Estimated by a model fitted to DFT

ML-estimated r²SCAN gives Pd migration by the interstitial mechanism in LiTaO3 (R3c) (rhombohedral, charge 0) a migration barrier of 0.76 eV.
ML-r²SCAN gives the La–vacancy pair moving on the Si sublattice in nickel monosilicide (Pnma) (orthorhombic) a migration barrier of 2.22 eV.
ML-predicted HSE06 predicts that vanadium migration by the interstitial mechanism in ZnO (P63mc) (wurtzite, charge 0) has a migration barrier of 1 eV.
surrogate r²SCAN gives migration of the As interstitial in calcium fluoride (Fm-3m) (fluorite-type, q=+1) a migration barrier of 0.97 eV.
estimated r²SCAN gives W migration by the interstitial mechanism in Al2O3 (C2/m) (θ-phase, charge +3) a migration barrier of 1.78 eV.
ML-estimated r²SCAN predicts that the C–vacancy pair moving on the O sublattice in beryllium oxide (P63mc) (wurtzite, q=0) has a migration barrier of 3.03 eV.
ML-estimated HSE06 predicts that migration of the W interstitial in gallium phosphide (F-43m) (zinc-blende, q=+1) has a migration barrier of 1.13 eV.
ML-predicted HSE06 gives Ca migration by the interstitial mechanism in WS2 (P63/mmc) (bulk 2H, charge +2) a migration barrier of 1.38 eV.
estimated r²SCAN predicts that migration of the Co interstitial in germanium (Fd-3m) (diamond-cubic, q=+3) has a migration barrier of 0.72 eV.
estimated r²SCAN predicts that the Te–vacancy pair moving on the O sublattice in germania (P3121) (α-quartz, q=0) has a migration barrier of 3.6 eV.
ML-predicted r²SCAN predicts that the P–vacancy pair moving on the O sublattice in hafnia (P21/c) (monoclinic, q=-1) has a migration barrier of 3.1 eV.
ML-estimated HSE06 gives migration of the Ge interstitial in aluminum arsenide (F-43m) (zinc-blende, q=-2) a migration barrier of 1.12 eV.